Approximate values from a learned model.

With ML-r2SCAN with HSE06 band edges, we obtain for a N atom occupying an O lattice site in Ag2SO3 [No. 14] (remark: further charges may be stable) a (1+/0) level relative to the valence band maximum of 0.48 eV.

With ML-r2SCAN with HSE06 band edges, we obtain for a Tb atom occupying a Cd lattice site in CdSiAsP [No. 9] (remark: further charges may be stable; 4f levels left out) a (1+/0) level relative to the valence band maximum of 1.71 eV.

Calculations on a Se atom occupying a P lattice site in Ga8As7P [No. 216] with ML-HSE (remark: further charges may be stable) yield a (1+/0) level relative to the valence band maximum of 1.49 eV.

Calculations on an Er atom occupying a Zn lattice site in ZnO [No. 186] with ML-DD-RSH-CAM (remark: further charges may be stable; 4f levels left out) yield a (1+/0) level relative to the valence band maximum of 3.81 eV.

With ML-HSE, we obtain for Si on Rb's site in RbRaAs [F-43m] (remark: further charges may be stable) a (1+/0) level relative to the valence band maximum of 1.03 eV.

With ML-r2SCAN with HSE06 band edges, we obtain for a F atom occupying a S lattice site in Cd3ZnS4 [No. 47] (remark: further charges may be stable) a (1+/0) level relative to the valence band maximum of 1.42 eV.

Calculations on interstitial Sb in Mg2SbN3 [No. 12] with ML-r2SCAN with HSE06 band edges (remark: further charges may be stable) yield a (1+/0) level relative to the valence band maximum of 2.64 eV.

With ML-HSE, we obtain for a N atom occupying an O lattice site in PdS2O5 [No. 15] (remark: further charges may be stable) a (1+/0) level relative to the valence band maximum of 0.18 eV.

Calculations on a S atom occupying a F lattice site in RbAgBrF [No. 187] with ML-HSE (remark: further charges may be stable) yield a (1+/0) level relative to the valence band maximum of 0.71 eV.

With ML-r2SCAN with HSE06 band edges, we obtain for a Mg antisite on the Ca site in akermanite Ca2MgSi2O7 (remark: further charges may be stable) a (1+/0) level relative to the valence band maximum of 1.17 eV.

With ML-HSE, we obtain for Sb on Ge's site in MgGeP2 [I-42d] (remark: further charges may be stable) a (1+/0) level relative to the valence band maximum of 1.76 eV.

Calculations on a Ce atom occupying a Sr lattice site in SrZr(TaO4)2 [No. 2] with ML-HSE (remark: further charges may be stable) yield a (1+/0) level relative to the valence band maximum of 4.75 eV.

With ML-HSE, we obtain for interstitial P in TlGaP2 [No. 160] (remark: further charges may be stable) a (1+/0) level relative to the valence band maximum of 0.47 eV.

With ML-DD-RSH-CAM, we obtain for Nb on Si's site in Zr2SiO6 [I41/a] (remark: further charges may be stable) a (1+/0) level relative to the valence band maximum of 4.70 eV.

With ML-r2SCAN+rVV10 with HSE06 band edges, we obtain for a Sb antisite on the Ga site in Ga2SbP [No. 115] (remark: further charges may be stable) a (1+/0) level relative to the valence band maximum of 0.61 eV.

Calculations on S on Sc's site in Tl3Sc2PuS6 [C2/m] with ML-r2SCAN+rVV10 with HSE06 band edges (remark: further charges may be stable) yield a (1+/0) level relative to the valence band maximum of 0.28 eV.

With ML-r2SCAN with HSE06 band edges, we obtain for a vacancy on the P sublattice in LiBe3Zn6P7 [No. 137] (remark: further charges may be stable) a (1+/0) level relative to the valence band maximum of 0.66 eV.

With ML-HSE, we obtain for a vacancy on the Mg sublattice in LiBaMgAlSiN4 [No. 77] (remark: further charges may be stable) a (1+/0) level relative to the valence band maximum of 0.56 eV.

With ML-HSE, we obtain for a Si atom occupying a P lattice site in ZnGa2GeP4 [No. 121] (remark: further charges may be stable) a (1+/0) level relative to the valence band maximum of 0.05 eV.

Calculations on an In atom occupying a P lattice site in Ba2CaP2 [No. 14] with ML-HSE (remark: further charges may be stable) yield a (1+/0) level relative to the valence band maximum of 0.71 eV.

With ML-DD-RSH-CAM, we obtain for a vacancy on the O sublattice in NiSnO3 [No. 161] (remark: further charges may be stable) a (1+/0) level relative to the valence band maximum of 3.04 eV.

With ML-r2SCAN with HSE06 band edges, we obtain for interstitial Ag in AgInS2 [I-42d] (remark: further charges may be stable) a (1+/0) level relative to the valence band maximum of 1.44 eV.

With ML-HSE, we obtain for an Ir atom occupying a Zn lattice site in Zn2SeS [No. 115] (remark: further charges may be stable) a (1+/0) level relative to the valence band maximum of 0.73 eV.

Calculations on the H interstitial in K2TeI6 [No. 14] with ML-r2SCAN+rVV10 with HSE06 band edges (remark: further charges may be stable) yield a (1+/0) level relative to the valence band maximum of 1.18 eV.

Calculations on W on Sb's site in Sr3Al3Ge2SbO14 [P321] with ML-HSE (remark: further charges may be stable) yield a (1+/0) level relative to the valence band maximum of 3.98 eV.

With ML-HSE, we obtain for a Nb atom occupying a Si lattice site in CuSi2P3 [No. 9] (remark: further charges may be stable) a (1+/0) level relative to the valence band maximum of 0.16 eV.

Calculations on interstitial Mg in Mg16SeS15 [I-43m] with ML-HSE (remark: further charges may be stable) yield a (1+/0) level relative to the valence band maximum of 4.00 eV.

With ML-HSE, we obtain for As vacancy in NaMgAs [P4/nmm] (remark: further charges may be stable) a (1+/0) level relative to the valence band maximum of 1.75 eV.

Calculations on a F atom occupying an O lattice site in HfZr2N6O21 [No. 146] with ML-HSE (remark: further charges may be stable) yield a (1+/0) level relative to the valence band maximum of 2.14 eV.

Calculations on interstitial O in NaScO2 [No. 166] with ML-r2SCAN with HSE06 band edges (remark: further charges may be stable) yield a (1+/0) level relative to the valence band maximum of 0.85 eV.

With ML-r2SCAN+rVV10 with HSE06 band edges, we obtain for a Si atom occupying an Al lattice site in K3Al2As3 [No. 11] (remark: further charges may be stable) a (1+/0) level relative to the valence band maximum of 1.58 eV.

Calculations on a Zr atom occupying a La lattice site in LaGa3O6 [No. 142] with ML-r²SCAN (remark: further charges may be stable) yield a (1+/0) level relative to the valence band maximum of 4.22 eV.